ML-r²SCAN+rVV10 gives the HfN(100)/1L ZrS3 contact a work of adhesion W_adh for rigid separation of 3.63 J/m².
ML-r²SCAN+rVV10 gives SnPrNaSeS2 in P3m1, trigonal an electron effective mass of 0.58 m0.
ML-r²SCAN+rVV10 predicts that SnHg2Cu2O5 in C2/c, monoclinic has a compression modulus of 77 GPa.
ML-DFT (r2SCAN) gives ScMg2SbO6 in R3, rhombohedral a shear modulus of 97 GPa.
ML-r²SCAN+rVV10 predicts that the interface between Rh(111) and OsB2(110) (remark: this method failed a lab check) has a work of separation W_sep of 4.60 J/m².
ML-r²SCAN+rVV10 predicts that Cmcm Sr2Ta2O7(010) on C2/m AlNbO4(110) (remark: this method failed a lab check) has a work of separation W_sep of 1.02 J/m².
ML-DFT (r2SCAN) predicts that Nd3BeCrS7 in P63 (remark: without LO-TO splitting) has a maximum zone-center phonon frequency (no LO-TO splitting) of 533 cm^-1.
ML-DFT (r2SCAN) predicts that Nd2Hf2O5Se2 in I4/mmm (at 300 K) has an isotope-pure lattice thermal conductivity (LTC) of 7.2 W/m-K.
ML-HSE06, on the structure from r²SCAN predicts that MnMgCsSbO6 in P-1, triclinic has an electronic part of the relative permittivity (εel) of 3.42.
ML-r²SCAN+rVV10 predicts that the PdBi2/1L GaSe contact has a work of adhesion W_adh for rigid separation of 0.27 J/m².
an ML model of a dielectric-dependent hybrid with spin–orbit coupling gives the AgNbO3–PbZrO3 heterointerface, pseudomorphic on SrTiO3(001) (remark: this method failed a lab check) a conduction-band edge of PbZrO3 above that of AgNbO3 of 1.09 eV.
ML-r²SCAN+rVV10 with HSE06 band edges gives Fm-3m CaS(100) on I41/amd ZrSiO4(110) a valence-band edge of CaS above that of ZrSiO4 of 3.51 eV.
ML-DFT (r2SCAN) gives Pb5(PO4)3Cl in P63/m an electron effective mass of 0.73 m0.
ML-hybrid DFT (HSE06) predicts that BiN3O9·3H2O in P-6, hexagonal has a predicted band-gap energy of 4.91 eV.
ML-r²SCAN with hybrid band edges gives amorphous Tm0.8Ca0.2O1.5 on monolayer WS2 (remark: a learned potential made the glass; this method failed a lab check; 4f levels left out) an electron barrier height of 3.03 eV.
ML-DFT (r2SCAN) predicts that the a-SiO2/a-HfO2 heterostructure with a ternary oxide interlayer of 75 cation% Ti and 25 cation% Sc (remark: a learned potential made the glass; this method failed a lab check; the HfO2 is largely crystalline) has a threshold voltage shift ΔVth of -0.066 V.